Formula, Space group, Functional, Result
GaInTeSe, P3m1, ML-r2SCAN+rVV10, effective mass of holes 0.29 m_e
CaBi₂O₄, C2/m, ML-r²SCAN, effective mass of holes 2.2 m_e
TaRbBr₆, F4̄3m, ML-r2SCAN+rVV10, effective mass of holes 1.7 m_e
Ag₂GeTe₂S, Cmc2₁, "ML-r2SCAN+rVV10, averaged at 300 K", ⟨m_h*⟩ 0.7 m_e
MgRb₆Cl₈, Fm3̄m, ML-r2SCAN+rVV10, effective mass of holes 10 m_e
Ba₂CO₃Cl₂, P4/mbm, ML-r²SCAN, effective mass of holes 2.8 m_e
NaY2TaO6, R3, ML-r²SCAN, effective mass of holes 7 m_e
SnCaRb₂O₄, I4̄, ML-r²SCAN, effective mass of holes 7 m_e